Surrogate-model predictions

surrogate r2SCAN+rVV10 run on Ta3Al2C(100) (P4132) grown on Pt(110) (Fm-3m) finished: W_sep = 5.96 J/m2
surrogate r2SCAN+rVV10 run on LuMg(110) (Pm-3m) grown on K2PtS2(001) (Immm) (remark: this method failed a lab check: work of separation) finished: W_sep = 0.68 J/m2
surrogate r2SCAN+rVV10 run on KPrO2(10-14) (R-3m) grown on Rh2O3(100) (Pbcn) finished: W_sep = 1.76 J/m2
surrogate r2SCAN+rVV10 run on P4/nmm Ta2Se(001) on Pmn21 Ag3PS4(100) (remark: this method failed a lab check: work of separation) finished: W_sep = 0.43 J/m2
surrogate r2SCAN+rVV10 run on LiOH(001) (P4/nmm) grown on Sb2S3(101) (Pnma) finished: W_sep = 0.17 J/m2
surrogate r2SCAN+rVV10 run on TiRe(111) (Pm-3m) grown on HoMg(100) (Pm-3m) finished: W_sep = 3.62 J/m2
surrogate r2SCAN+rVV10 run on TiAl(110) (P4/mmm) grown on SnO(001) (P4/nmm) (remark: this method failed a lab check: work of separation) finished: W_sep = 0.97 J/m2
surrogate r2SCAN+rVV10 run on CuPd(110) on SrMoO4(112) (scheelite structure) (remark: this method failed a lab check: a work of adhesion's change between two substrates) finished: W_sep = 0.8 J/m2
surrogate r2SCAN+rVV10 run on Pm-3m SrMg(111) on Fm-3m LaSe(100) finished: W_sep = 0.88 J/m2
surrogate r2SCAN+rVV10 run on Im-3m Nb(100) on I4/mcm V5Si3(110) finished: W_sep = 4.64 J/m2
surrogate r2SCAN+rVV10 run on SrMg(111) (Pm-3m) grown on Nd2O3(0001) (P-3m1) (remark: this method failed a lab check: work of separation) finished: W_sep = 1.05 J/m2
surrogate r2SCAN+rVV10 run on ZrRh3(100) (Pm-3m) grown on La(0001) (P63/mmc) finished: W_sep = 4.08 J/m2
surrogate r2SCAN+rVV10 run on PtTe(0001) (R-3m) grown on GeSe(100) (Pnma) (remark: this method failed a lab check: work of separation) finished: W_sep = 0.42 J/m2
surrogate r2SCAN+rVV10 run on film of TiAl(101) on Ti-terminated TiB2(0001) (remark: this method has passed no lab check, and failed one on pairs that react) finished: W_sep = 4.25 J/m2
surrogate r2SCAN+rVV10 run on Pm-3m YAg(111) on Pmmn Cu3Al(100) finished: W_sep = 2.56 J/m2
surrogate r2SCAN+rVV10 run on Fm-3m Au(100) on Pnma NiSi(111) finished: W_sep = 2.77 J/m2